- a-Ge0.52Te0.48: ML-r2SCAN+rVV10 (remark: a learned potential made the glass) formation energy per atom (E_form) 0.08 eV atom⁻¹
- perovskite calcium stannate, N dopant on an O site (N_O), defect formation energy minimized over growth conditions: ML-r2SCAN with HSE06 band edges (remark: further charges may be stable) formation energy ΔE_f with the Fermi level at the center of the bandgap 3.11 eV
- Ba2LaGaSe4 (201) in P2/m, from the bulk band edges: ML-r2SCAN+rVV10 ionisation energy 3.54 eV
- Y5Pd4Pt in P4/mmm: ML-DFT-r2SCAN estimated electronic band gap 0.00 eV
- LiVO3 (lithium metavanadate) in Pn-3, (111) surface plane: ML-r2SCAN+rVV10 ionisation energy 8.03 eV
- TaFe3Al4 in P4/mmm, neutral Fe vacancy (V_Fe), Fe-rich: ML-DFT-r2SCAN ΔE_f 0.89 eV
- Cs2K4Pd3C6 (010) in C222_1: ML-DFT-r2SCAN ionisation energy 1.90 eV
- ordered Ca2Ta0.5Nb0.5AuO6 in P2_1/c, at 300 kelvin: ML-DFT-r2SCAN monoisotopic lattice thermal conductivity 3.7 W/(m·K)
- a-Si0.66Ca0.25Zn0.09O1.66: ML-r2SCAN+rVV10 (remark: a learned potential made the glass) mass per unit volume 2.73 g/cm³
- Be7SiN6 in P-3m1: ML-DFT-r2SCAN compression modulus 236 GPa
- tetragonal TiAl(001)/cubic CdTe(111)B interface: ML-r2SCAN+rVV10 with HSE06 band edges (remark: this method failed a lab check) φ_Bn 0.31 eV
- junction between Al0.75Ga0.25As0.1875P0.8125 and AlP on a (001) GaAs0.25P0.75 substrate: ML-HSE06 with spin–orbit coupling (remark: this method failed a lab check) band offset CBM(AlP) − CBM(Al0.75Ga0.25As0.1875P0.8125) -0.20 eV